Surrogate-model predictions

monoclinic HfO2 [P21/c], complex of boron at a hafnium site and boron replacing a hafnium atom; ML-predicted HSE06 (remark: shallow levels aren't counted); -2/-4 charge-state transition energy above the VBM 5.19 eV
zircon, ZrSiO4, Cd on Si's site next to Mg on Si's site; ML-estimated HSE06; charge-neutral pair binding energy 1.23 eV
zinc-blende GaAs [F-43m], nearest-neighbour pair of one Sc atom in place of a host Ga atom and the Li interstitial; estimated HSE06; energy released by the reaction Sc_Ga(0) + Li_i(+1) → Sc_Ga–Li_i(+1) 0.07 eV
bixbyite In2O3, Zn on In's site next to interstitial Cl; surrogate HSE06 (remark: shallow levels aren't counted); +2/+1 charge-state transition energy above the VBM 0.27 eV
wurtzite ZnO, Sc on Zn's site next to interstitial Co; ML-predicted HSE06; energy gain upon Sc_Zn(+1) + Co_i(+2) → Sc_Zn–Co_i(+3) -1.09 eV
Si2N2O [Cmc21], aluminum in place of one silicon atom paired with sulfur substituting for nitrogen; ML-HSE06; pair binding energy (Al_Si(0) + S_N(+1) → Al_Si–S_N(+1)) 0.49 eV
hexagonal GaN, W_Ga-H_i pair; ML-estimated HSE06 (remark: shallow levels aren't counted); transition level above valence band (+2/+1) 1.92 eV
SiC, 0 state of Hf_int, 3C; ML-estimated r2SCAN; energy barrier for diffusion (excluding formation) 1.74 eV
LaAlO3 [R-3c], migration of interstitial Ge, rhombohedral, charge +4; ML-predicted HSE06; migration energy 1.74 eV
HfZrO4 [Pc], 1NN complex of substitutional Al on the Hf site with a single Si atom replacing O, an ordered alloy; surrogate HSE06; binding energy (positive if they attract) (Al_Hf(-1) + Si_O(+6) → Al_Hf–Si_O(+5)) 3.32 eV
AlN [P63mc], diffusing Hf interstitials with charge +2, wurtzite; ML-predicted r2SCAN; migration barrier 2.11 eV
litharge-type SnO, F_i-N_i pair; ML-estimated HSE06; binding energy in the neutral charge state 1.23 eV